Task: estimate the ML-r2SCAN result for orthorhombic Sc2Pd3Cu2 (Ccc2, #37).
Answer: plasma frequency 3.8 eV

Task: estimate the ML-r²SCAN+rVV10 result for triclinic Ta2AsP3Se3O9 (P-1, #2).
Answer: hole effective mass m_p* 1.8 mₑ

Task: estimate the ML-r²SCAN with HSE06's shift result for amorphous 46.5WO3–45.4SiO2–8.1Al2O3 (mol%) (remark: a learned potential made the glass; this method failed a lab check).
Answer: estimated E_Tauc 4.4 eV

Q: What does ML-r²SCAN+rVV10 with HSE06 band edges give for Pnma GeSe(100) on F-43m GaAs(100)?
A: The barrier height for holes going from the film to the substrate is -0.4 eV.

Task: estimate the ML-r²SCAN+rVV10 result for a film of Sb2Te3(0001) on K3OI(110) (remark: this method failed a lab check).
Answer: work per unit area to separate the interface into two free surfaces 0.3 J/m²

Task: estimate the ML-r²SCAN with HSE06's shift result for amorphous 81TiO2–11HfO2–8PbO (mol%) (remark: a learned potential made the glass; this method failed a lab check).
Answer: estimated E_Tauc 3.9 eV

Task: estimate the ML-r²SCAN+rVV10 result for the VSe2–monolayer ZrNCl interface.
Answer: unrelaxed separation energy per unit area 0.2 J/m²

Q: What does ML-r²SCAN+rVV10 give for Pt(111) on top of VB(101) (remark: this method failed a lab check)?
A: The reversible work per unit area to separate the interface into two free surfaces is 4.6 J/m².

Task: estimate the ML-r²SCAN+rVV10 result for a-Hf46Zr28H14N12 (2.471 g/cc) (remark: a learned potential made the glass).
Answer: E-modulus 120 GPa

Task: estimate the ML-r2SCAN result for Mg3Pt2La (R3m).
Answer: B_0 78 GPa

Task: estimate the ML-HSE06 result for Cs2Hf4O9 (P31m).
Answer: estimated E_g 5.5 eV

Q: What does ML-r²SCAN+rVV10 give for a-Si36Ge34Te30 (remark: a learned potential made the glass)?
A: The E-modulus is 52 GPa.

Q: What does ML-r2SCAN give for trigonal Ba6PtSb2O12Cl2(10-10) surface (P-3m1, #164) (from the bulk band edges)?
A: The ionization potential is 4.1 eV.

Q: What does ML-r²SCAN+U give for cubic Ba2CuWO6 (Fm-3m, #225)?
A: The E_f is -2.5 eV atom⁻¹.

Task: estimate the ML-r2SCAN result for tetragonal Sr6Ca3Sc9Sb8P4 (P4/mmm, #123).
Answer: estimated E_g 0.0 eV

Q: What does ML-r²SCAN+rVV10 give for tetragonal NaLaSe4(100) surface (P4/nbm, #125)?
A: The specific surface energy is 0.6 J/m².

Q: What does an ML model of a dielectric-dependent hybrid + SOC give for the junction between KNbO3 and La0.5Y0.5InO3, strained to SrZrO3 (001) (remark: this method failed a lab check)?
A: The barrier height for holes going from the first layer to the second layer is 0.3 eV.

Q: What does ML-HSE06 + SOC give for the junction between InAs and In0.25Al0.375Ga0.375As, strained to InP (110) (remark: this method failed a lab check)?
A: The barrier height for holes going from the first layer to the second layer is 0.3 eV.

Q: What does ML-r²SCAN+rVV10 give for amorphous As29Ge33P14Te24 (remark: a learned potential made the glass)?
A: The E-modulus is 35 GPa.

Q: What does ML-HSE06 give for orthorhombic KLiPaS3 (Cmcm, #63)?
A: The estimated E_g is 2.5 eV.

Q: What does ML-r²SCAN+rVV10 give for a film of InP(110) on Na2Te(110) (remark: this method failed a lab check)?
A: The work per unit area to separate the interface into two free surfaces is 0.6 J/m².

Q: What does ML-r2SCAN give for trigonal BaBiPtO6 (P312, #149)?
A: The E_f is -1.3 eV atom⁻¹.

Q: What does ML-r²SCAN with HSE06 band edges give for S vacancy in RbTlSO4 (Cmcm) (in the growth that favours it most) (remark: further charges may be stable)?
A: The midgap formation energy is 3.6 eV.

Task: estimate the ML-DD-r²SCANH with spin-orbit coupling result for tetragonal Na4MnO4 (P-42_1c, #114).
Answer: estimated E_g 4.0 eV